## HfZrGe2 in Amm2
ML-r²SCAN results
ħω_p: 3.21 eV

## Ni2GeGa in I4/mmm
ML-r²SCAN results
ħω_p: 6.46 eV

## Sr2RhZn in Amm2
ML-r²SCAN results
ħω_p: 3.41 eV

## LaMn6Ge6 in P6/mmm
ML-r²SCAN results
ħω_p: 2.23 eV

## HfPdAs in Pnma
ML-r²SCAN results
ħω_p: 2.67 eV

## Y2Ni12P7 in P-6
ML-r²SCAN results
ħω_p: 1.93 eV

## KC12(PF6) in P-1
ML-r2SCAN+rVV10 results
ħω_p: 2.68 eV

## La2SeI2 in R32
ML-r2SCAN+rVV10, from the Fermi surface results
mean plasma frequency: 2.00 eV